{"formula": "amorphous Ni65B35 oxide", "xc": "ML-r²SCAN+rVV10", "remark": "a learned potential made the glass", "elastic modulus [GPa]": 84}
{"formula": "amorphous Sn₀.₃₂Se₀.₆₈", "xc": "ML-r²SCAN+rVV10", "remark": "a learned potential made the glass", "elastic modulus [GPa]": 23}
{"formula": "amorphous Sn₀.₁₃Si₀.₃₁S₀.₅₆", "xc": "ML-r²SCAN+rVV10", "remark": "a learned potential made the glass", "elastic modulus [GPa]": 21}
{"formula": "amorphous Hf₀.₈₃Nb₀.₁₇O₂.₀₈₅", "xc": "ML-r²SCAN+rVV10", "remark": "a learned potential made the glass", "elastic modulus [GPa]": 139}